compound, symmetry, method, conduction-band effective mass [m_0]
Li3HPo, Pm-3m, ML-r²SCAN, 0.40
VCa6O8, I41/a, ML-r2SCAN+U, 7.8
ordered Si0.9Sn0.1S2, C2/m, ML-r²SCAN, 1.30
Na2Cd3Cl8, I-43d, ML-r²SCAN, 0.43
ZnCe2BaP4, Cmcm, ML-r²SCAN, 9.8
PdBe2F8, C2/m, ML-r²SCAN, 6.2
CsNb6I11, P6322, ML-r2SCAN+rVV10, 7.4
TaSrTlS4, P21/m, ML-r2SCAN+rVV10, 1.19
IrTaSi, F-43m, ML-r2SCAN+rVV10, 0.29
BaNiSiS4, Fdd2, ML-r2SCAN+rVV10, 4.1
Be2HgMg2Se5, I-4m2, ML-r2SCAN+rVV10, 0.236
Cs8H4IBr2Cl, P2/m, ML-r2SCAN+rVV10, 0.66
Pb2CdS3, Pnma, ML-r2SCAN+rVV10, 0.40
SrAgYSe3, C2/m, ML-r²SCAN, 0.40
CuIn2Al2F15, P21/c, ML-r2SCAN+rVV10, 12.6
Cs2ScSiBiAu2, Cmme, ML-r²SCAN, 0.55
CdBr2·2H2O, C2/m, ML-r2SCAN+rVV10, 0.36
Cs9Fr3I8F4, Cc, ML-r2SCAN+rVV10, 0.40
Al2CaO4, Pnma, ML-r²SCAN, 1.00
CeBaK2Se4, P2/m, ML-r2SCAN+rVV10, 31
Cu6As4S9, P1, ML-r²SCAN, 0.87
Cs2Be2O3, P21/c, ML-r²SCAN, 0.46
EuNaKCsCl6, Fm-3m, ML-r2SCAN+rVV10, 12.5
ZrMgTb2O6, P21/c, ML-r²SCAN, 2.32
Cd2I3, P-3m1, ML-r2SCAN+rVV10, 0.39
AlNaGeSe4, I222, ML-r2SCAN+rVV10, 0.59
Ca3SiO5, C2/m, ML-r²SCAN, 0.53
Pb4Ga2O10S, Pnma, ML-r²SCAN, 0.69
LuRb3Sb2O6, P-3m1, ML-r²SCAN, 0.89
FeCuBaF6, C2, ML-r²SCAN, 17.8
In2CdCaF10, I23, ML-r²SCAN, 0.57
SnAu2F8, P4/mcc, ML-r²SCAN, 1.29